According to ML-r²SCAN, Rb$_{4}$HfO$_{4}$ [Cm] has an electron effective mass m* of 0.51 m₀.